Estimates only: a machine-learned model predicted what each named method would give, and no value below is a calculation or measurement. Some random noise has been added.

The ML-predicted r2SCAN meta-GGA prediction for the dopant segregation energy of HfIr3 (relaxed from COD 1522740) on Si (111) with the Be-on-Si substitution at the interface (remark: an idealized interface) is -2.18 eV.
Modelling the CuZn (110)/Ni2Si (210) stack with an amount of N equivalent to 0.45 ML between the layers (remark: this method has passed no lab check, and failed one on pairs that react) with ML-predicted r2SCAN+rVV10, one finds that the work of separation after relaxation is 2.41 J m⁻².
Method: ML-predicted r2SCAN+rVV10; property: relaxed separation work (lower of the values for leaving the impurity on the film or on the substrate); structure: the Ru (0001)/baddeleyite-structured ZrO2 (-111) boundary decorated with Cr at an areal density of 4.5 nm^-2 (remark: this method failed a lab check: a work of adhesion's change between two substrates); value: about 1.9 J m⁻².
Our ML-predicted HSE06 hybrid DFT estimate of the E<sub>b</sub> (isolated defects minus complex) for neutral defects for Si on O's site next to interstitial Zr in wurtzite ZnO (P63mc) is 2.4 eV.
ML-predicted HSE06 hybrid DFT puts the binding energy (neutral defects, energy released on pairing) for Ca on Ge's site next to interstitial F in zinc-blende SiGe (F-43m, an ordered alloy) at about 2.06 eV.
Within the ML-predicted HSE06 hybrid DFT approximation, the interstitial detachment energy (cost of moving the added interstitial far from the cluster, all species neutral) for an interstitial Mn atom added to a single As2V defect in diamond cubic Si (Fd-3m) takes the value about 2.61 eV.
The ML-predicted r2SCAN+rVV10 data give the relaxed film-substrate work of separation for La2SiO5 (100) coated with Pb (111), with C at a coverage of 1/3 ML at the boundary (remark: this method failed a lab check: a work of adhesion's change between two substrates) as about 0.5 J m⁻².
The relaxed separation work for the Pd (001)/polar orthorhombic hafnia-structured HfO2 (210) boundary decorated with an amount of S equivalent to 0.88 ML (remark: not checked against measurements), according to ML-predicted r2SCAN meta-GGA, is 0.4 J m⁻².
Property: relaxed work of separation (impurity left on the energetically preferred surface); system: In (101) in contact with TaN-ended Ta2N (11-21) across an interface containing C at 8.8 atoms per nm² (remark: not checked against measurements); ML-predicted r2SCAN meta-GGA value: 0.69 J m⁻².
[ML-predicted HSE06 hybrid DFT] The complex binding energy (neutral defects, positive = bound) for the Sb_Ge-W_Ge associate in α-Ge is 0.87 eV.
For a system consisting of W (110) on Ta-ended tungsten carbide-structured TaN (10-12) with 10.5 atoms/nm² of Al where the two meet (remark: this method has passed no lab check, and failed one on pairs that react), the ML-predicted r2SCAN+rVV10 relaxed work of separation (impurity left on the energetically preferred surface) is 3.7 J m⁻².
ML-predicted HSE06 hybrid DFT | the oxygen–tantalum complex (O(i)–Ta(Ge)) in diamond-cubic germanium (Fd-3m, cubic) | Eb for neutral pair from neutral constituents (> 0 is attractive) | 2.0 eV
The table lists the ML-predicted r2SCAN meta-GGA work of separation (relaxed, with the impurity staying on whichever surface gives the lower energy) for Cu (111) on corundum-structured Al2O3 (0001) with 1/2 ML of S between them (remark: not checked against measurements) as 0.3 J m⁻².
In the ML-predicted r2SCAN meta-GGA description of Au (111) on Mo-ended Mo2B (001) with 9.8 atoms of N per square nanometre between them (remark: not checked against measurements), the relaxed adhesion energy (work per area to split the interface, minimized over which surface keeps the impurity) is about 0.6 J m⁻².
